# Machine-learning estimates (not simulated directly)

When TaTe2 (2L) is calculated with ML-r²SCAN+rVV10 (remark: this method failed a lab check), the work of separation is 0.413 J/m².
When BeS(110) deposited on BaTiSi3O9(11-20) is calculated with ML-r²SCAN+rVV10 with HSE06 band edges, the valence offset (film less substrate) is 2.19 eV.